ML estimates for possibly hypothetical materials (not calculations)

We ran ML-r²SCAN+rVV10 shifted to the HSE06 gap on Ca3PbI4Br4 in Cmcm and found that its long-wavelength index of refraction is 2.0.
We ran ML-r²SCAN shifted to the HSE06 gap on Rb2Pa2O5F2 in I4/mmm and found that its long-wavelength index of refraction is 1.8.
We ran ML-r²SCAN shifted to the HSE06 gap on SrIn2P2 in R-3m and found that its long-wavelength index of refraction is 3.2.
We ran ML-r²SCAN+rVV10 shifted to the HSE06 gap on Na3ScBr6 in P-31c and found that its long-wavelength index of refraction is 1.8.
We ran ML-r²SCAN+U shifted to the HSE06 gap on Sm2Co(SO4)2(TeO3)2 in P-1 and found that its long-wavelength index of refraction is 1.8.
We ran ML-r²SCAN shifted to the HSE06 gap on CsLi2ZrF8 in P2/m and found that its long-wavelength index of refraction is 1.46.
When Cs2NiP2 in Cmcm is calculated with ML-r²SCAN+rVV10 shifted to the HSE06 gap, the long-wavelength index of refraction is 2.6.
When YZr3F15 in C2/c is calculated with ML-r²SCAN shifted to the HSE06 gap, the long-wavelength index of refraction is 1.54.